At the ML-DFT (r2SCAN) level, RaZnBe2(BO3)2F2 (space group P-3) shows a shear modulus of 63 GPa.

At the ML-r2SCAN+rVV10 level, Sc2Bi3OF6 (space group Pmm2) shows a shear modulus of 22.7 GPa.

At the ML-DFT (PBEsol) level, Al2Ge (space group P-4m2) shows a shear modulus of 24.4 GPa.

According to ML-DFT (r2SCAN), Sr2CaMn4O8Te (space group I41/a) has a shear modulus of 42.7 GPa.